1. Sr2Bi2S5 in P-3m1, S on Bi's site: ML-HSE06 hybrid DFT (remark: further charges may be stable) acceptor ionization energy (0/-1) 0.8 eV
2. La-Sn-Bi compound LaSnBi3 in P21/m: ML-r²SCAN+rVV10 Drude plasma frequency 3.2 eV
3. hafnium nickel silicide (Hf2NiSi) in P21/m: ML-r2SCAN meta-GGA K0 159 GPa
4. SnV–a-ZrO2 interface, interfacial oxygen 4.5 nm⁻²: ML-r2SCAN meta-GGA (remark: a learned potential made the glass) rigid work of separation 2.3 J m⁻²
5. ZrGe2/SiGe(001) interface: ML-r²SCAN with HSE06 band edges (remark: this method failed a lab check) Schottky barrier Φn 0.6 eV
6. KTa0.5Sb0.5O3/BaSnO3 on Ba0.5Pb0.5TiO3(001): an ML model of a dielectric-dependent hybrid with spin–orbit coupling (remark: this method failed a lab check) conduction band lineup (BaSnO3 measured from KTa0.5Sb0.5O3) -1.6 eV
7. Sn in Fd-3m, dilute-limit Co incorporation: ML-r2SCAN meta-GGA enthalpy of dissolution of the solute from its elemental form 2.1 eV
8. monolayer GeS on VSe2: ML-r²SCAN+rVV10 unrelaxed W_sep 0.3 J m⁻²
9. MgBa2Ge2OS6 in P-421m: ML-r2SCAN meta-GGA static k value 8
10. Ga3Y–a-Al2O3 interface, interfacial oxygen 7 nm⁻²: ML-r2SCAN meta-GGA (remark: a learned potential made the glass; this method failed a lab check) Φm,eff 4.2 eV
11. amorphous Sb25In11Se64: ML-r²SCAN+rVV10 (remark: a learned potential made the glass) elastic modulus 23 GPa
12. AlTa–a-HfO2 interface: ML-r2SCAN meta-GGA (remark: a learned potential made the glass; this method failed a lab check) Φm,eff 3.6 eV